Surrogate-model predictions

| crystal | space group | system | theory | remark | (4+/3+) CTL above the VBM [eV] |
|---|---|---|---|---|---|
| monoclinic ZrO2 | P21/c | Nb on Zr's site next to interstitial Co | surrogate HSE | shallow levels aren't counted | 1.11 |